Properties predicted by machine learning.

ML-r2SCAN+rVV10 shifted to the HSE06 gap run on C6H5N3O3 (space group P21) finished: Abbe coefficient = 12.1
ML-r2SCAN shifted to the HSE06 gap run on MgSiO3 (space group R3c) finished: Abbe coefficient = 88
ML-r2SCAN shifted to the HSE06 gap run on rubidium magnesium titanium oxide (Rb2Mg3TiO6) (space group C2/m) finished: Abbe coefficient = 34.1
ML-r2SCAN+rVV10 shifted to the HSE06 gap run on Rb3HSe (space group Pm-3m) finished: Abbe coefficient = 13.1
ML-r2SCAN shifted to the HSE06 gap run on sodium thallium cerium fluoride (NaTlCeF6) (space group P-31c) finished: Abbe coefficient = 19.7
ML-r2SCAN shifted to the HSE06 gap run on sodium scandium tetrafluoride (space group C2/m) finished: Abbe coefficient = 84
ML-r2SCAN shifted to the HSE06 gap run on yttrium tantalum oxide (YTa3O9) (space group P4/mmm) finished: Abbe coefficient = 26.8
ML-r2SCAN shifted to the HSE06 gap + SOC run on sodium bismuth lanthanum fluoride (Na2BiLaF8) (space group Pmmm) finished: Abbe coefficient = 43.5
ML-r2SCAN+U shifted to the HSE06 gap run on Li6U4Ti3GeO22 (space group Pc) finished: Abbe coefficient = 20.7
ML-r2SCAN+rVV10 shifted to the HSE06 gap run on Ge20H15NO3 (space group P-1) finished: Abbe coefficient = 7.0
ML-r2SCAN+rVV10 shifted to the HSE06 gap run on C16H13Cl (space group P-1) finished: Abbe coefficient = 14.2
ML-r2SCAN+rVV10 shifted to the HSE06 gap run on bismuth aluminum oxide (Bi2AlO5) (space group P1) finished: Abbe coefficient = 9.1